Task: estimate the ML-r2SCAN on a learned potential's paths result for Vac_Ru migration in Ni3Ru [P6322] (path: the easiest).
Answer: migration energy ΔEm 1.74 eV

Task: estimate the ML-r2SCAN+rVV10 result for FeAl3Si2(110) covered by TiRu(110) (remark: this method failed a lab check).
Answer: work of separation (WoS) 3.80 J/m^2

Q: What does ML-HSE give for Na4GaBr5 [C2/m]?
A: The predicted energy band gap is 4.14 eV.

Task: estimate the ML-r2SCAN on a learned potential's paths result for Vac_Si migration in Nb4FeSi3 [I4/mcm] (path: the easiest).
Answer: migration energy ΔEm 1.32 eV

Q: What does ML-r2SCAN+rVV10 with HSE06 band edges give for the KCl(110)/CaAl4O7(100) heterojunction?
A: The VBO (KCl − CaAl4O7) is -0.31 eV.

Task: estimate the ML-r2SCAN with HSE06 band edges result for WGe2 on AlGaN2(000-1) (remark: this method failed a lab check).
Answer: ΦBn 1.53 eV

Q: What does ML-r2SCAN+rVV10 give for NiIn3S5 [C222]?
A: The predicted energy band gap is 0.14 eV.

Q: What does ML-r2SCAN+rVV10 give for amorphous indium zinc germanium oxide (In0.5Zn0.35Ge0.15O1.4) (remark: a learned potential made the glass)?
A: The Young's modulus is 98 GPa.

Q: What does ML-r²SCAN give for AcAl2Tl [Pmma]?
A: The predicted energy band gap is 0.00 eV.

Q: What does ML-r2SCAN with HSE06's shift give for amorphous silicon boron phosphorus oxide (Si0.7B0.24P0.06O1.91) (remark: a learned potential made the glass; this method failed a lab check)?
A: The predicted Eg (Tauc) is 8.15 eV.

Task: estimate the ML-r²SCAN result for a (101)-oriented surface of Zn2GeS4 [I-42m].
Answer: ionization potential (IP) 6.59 eV

Task: estimate the ML-r2SCAN with HSE06 band edges result for NbGe2 on ZnSe(001) (remark: this method failed a lab check).
Answer: ΦBn 1.15 eV